| crystal | space group | system | functional | remark | result |
|---|---|---|---|---|---|
| Zn₃Os/amorphous ZrO₂ | - | - | ML-r2SCAN | a learned potential made the glass | unrelaxed W_sep 1.14 J/m^2 |
| film of Co₂Si on ZnSe(001) | - | - | ML-r2SCAN | - | interface energy per unit area 1.77 J/m^2 |
| Zn3ScN3 | R-3m | (10-14) surface, from the bulk band edges | ML-r2SCAN | - | valence band maximum below the vacuum level 3.85 eV |
| KSbO₃/CaZrO₃, (001) orientation, at the in-plane lattice constant of LaAl₀.₂₅Sc₀.₇₅O₃ | - | - | an ML model of a dielectric-dependent hybrid+SOC | this method failed a lab check | VBO (KSbO₃ relative to CaZrO₃) -0.01 eV |
| interface between amorphous SiAlO₄ and GaN | - | - | ML-r2SCAN with hybrid band edges | a learned potential made the glass; this method failed a lab check | CBO (SiAlO₄ relative to GaN) 3.73 eV |
| ScS(100) (Fm3̄m)/Si₃Ge(110) (P4̄m2) [diamond structure (100)] junction, lattice match 3 | - | - | ML-r2SCAN+rVV10 | this method failed a lab check | ideal work of separation (W_sep) 1.45 J/m^2 |
| P4/mmm BaNb4O6(100) on P-6m2 NbN(10-10) | - | - | ML-r2SCAN+rVV10 | this method failed a lab check | ideal work of separation (W_sep) 3.38 J/m^2 |
| film of TaSi₂(101̄1) (P6₄22) on HfS₂(0001) (P3̄m1) | - | - | ML-r2SCAN+rVV10 with HSE06 band edges | this method failed a lab check | E_c − E_F at the interface 0.25 eV |
| BaK₂S₄Th | P2/m | - | ML-r2SCAN+rVV10 | - | elastic shear modulus 21.8 GPa |
| MgOs₄Sc₄Ti | P4/m | - | ML-r2SCAN | - | K_0 147 GPa |
| As₄In₂Sr₃ | C2/c | oxygen dopant on an arsenic site | ML-HSE06 | further charges may be stable | (0/-1) CTL above the VBM 0.79 eV |
| PSc₄SeTe₂ | P2/m | - | ML-rev-vdW-DF2 | - | estimated band-gap energy 0.00 eV |
| Ba₂P₂Zn | Cmc2₁ | - | ML-r2SCAN | - | isotopically pure average lattice thermal conductivity at room temperature (r2SCAN, BTE) 1.45 W/mK |
| LaY2Ni5Ge3P3 | P4mm | - | ML-r2SCAN | - | free-carrier plasma frequency 3.89 eV |
| Nd2GeS | I41/amd | (100) surface | ML-r2SCAN | - | work function 3.54 eV |
| LiGeF3 | R-3 | - | ML-r2SCAN+rVV10, without spin-orbit coupling, over all directions | - | electron effective mass 1.30 m₀ |